Crystal & Method & Remark & Young modulus [GPa] \\
\hline
W$_{0.46}$Si$_{0.38}$Ta$_{0.16}$O$_{2.54}$ glass & ML-r2SCAN+rVV10 & a learned potential made the glass & 46.3 \\
Ga$_{0.17}$Ge$_{0.6}$Te$_{0.23}$ glass & ML-r2SCAN+rVV10 & a learned potential made the glass & 61 \\
amorphous Ge37As27Ga8S28 & ML-r2SCAN+rVV10 & a learned potential made the glass & 48.4 \\
amorphous Zr76Ti15Ba9 oxide & ML-r2SCAN+rVV10 & a learned potential made the glass & 121 \\
In$_{0.71}$W$_{0.15}$Zn$_{0.14}$O$_{1.65}$ glass & ML-r2SCAN+rVV10 & a learned potential made the glass & 95 \\
amorphous Nb82Te18 oxide & ML-r2SCAN+rVV10 & a learned potential made the glass & 63 \\
Al$_{0.87}$B$_{0.08}$Zr$_{0.05}$O$_{1.52}$ glass & ML-r2SCAN+rVV10 & a learned potential made the glass & 154 \\
zinc niobium oxynitride glass (Nb/(Zn+Nb) = 0.34, N/(N+O) = 0.41) & ML-r2SCAN+rVV10 & a learned potential made the glass & 102 \\
glassy Ni$_{0.77}$Zr$_{0.15}$Ti$_{0.08}$ & ML-r2SCAN meta-GGA & a learned potential made the glass; the modulus is about 15% above a fully relaxed glass's & 120 \\
Ti$_{0.08}$Se$_{0.59}$S$_{0.33}$ glass & ML-r2SCAN+rVV10 & a learned potential made the glass & 12.9 \\
Ge$_{0.07}$Te$_{0.75}$S$_{0.18}$ glass & ML-r2SCAN+rVV10 & a learned potential made the glass & 18.7 \\
Ta$_{0.61}$Mg$_{0.31}$Hf$_{0.08}$O$_{1.99}$ glass & ML-r2SCAN+rVV10 & a learned potential made the glass & 107 \\
Ta$_{0.69}$Ba$_{0.31}$O$_{2.03}$ glass & ML-r2SCAN+rVV10 & a learned potential made the glass & 65 \\
Sn$_{0.49}$La$_{0.32}$Ge$_{0.19}$O$_{1.84}$ glass & ML-r2SCAN+rVV10 & a learned potential made the glass & 95 \\
amorphous Co44B37Fe10W9 & ML-r2SCAN meta-GGA & a learned potential made the glass; the modulus is about 15% above a fully relaxed glass's & 228 \\
Zn$_{0.82}$Bi$_{0.18}$O$_{1.09}$ glass & ML-r2SCAN+rVV10 & a learned potential made the glass & 70 \\
amorphous Zr83Al17 oxide & ML-r2SCAN+rVV10 & a learned potential made the glass & 142 \\
amorphous Bi64Pb22Al14 oxide & ML-r2SCAN+rVV10 & a learned potential made the glass & 38.3 \\
Si$_{0.66}$Al$_{0.26}$Ca$_{0.08}$O$_{1.79}$ glass & ML-r2SCAN+rVV10 & a learned potential made the glass & 74 \\
amorphous Hf53Ga47 oxide & ML-r2SCAN+rVV10 & a learned potential made the glass & 131 \\
hafnium aluminum zirconium silicon oxynitride glass (Al/(Hf+Al+Zr+Si) = 0.25, Zr/(Hf+Al+Zr+Si) = 0.05, Si/(Hf+Al+Zr+Si) = 0.04, N/(N+O) = 0.33) & ML-r2SCAN+rVV10 & a learned potential made the glass & 162 \\
amorphous Si49Ta27La15Ba9 oxide & ML-r2SCAN+rVV10 & a learned potential made the glass & 67 \\
glassy Co$_{0.53}$Ni$_{0.13}$B$_{0.34}$ & ML-r2SCAN meta-GGA & a learned potential made the glass; the modulus is about 15% above a fully relaxed glass's & 199 \\
P$_{0.6}$Ta$_{0.4}$O$_{2.5}$ glass & ML-r2SCAN+rVV10 & a learned potential made the glass & 68 \\
amorphous Hf29Ta27Al25La19 oxide & ML-r2SCAN+rVV10 & a learned potential made the glass & 114 \\
Si$_{0.66}$Y$_{0.26}$Zn$_{0.08}$O$_{1.79}$ glass & ML-r2SCAN+rVV10 & a learned potential made the glass & 79 \\
Si-C glass (26 at.% C, balance Si, ρ = 2.569 g/cm³) & ML-r2SCAN+rVV10 & a learned potential made the glass & 166 \\
silicon zirconium oxynitride glass (Zr/(Si+Zr) = 0.02, N/(N+O) = 0.05) & ML-r2SCAN+rVV10 & a learned potential made the glass & 76 \\
amorphous Ba40Mg32Al28 oxide & ML-r2SCAN+rVV10 & a learned potential made the glass & 67 \\
indium scandium oxynitride glass (Sc/(In+Sc) = 0.09, N/(N+O) = 0.72) & ML-r2SCAN+rVV10 & a learned potential made the glass & 101 \\
Hf$_{0.69}$Zr$_{0.21}$Si$_{0.07}$Ta$_{0.03}$O$_{2.01}$ glass & ML-r2SCAN+rVV10 & a learned potential made the glass & 141 \\
amorphous Zn44Ga22W19Si15 oxide & ML-r2SCAN+rVV10 & a learned potential made the glass & 67 \\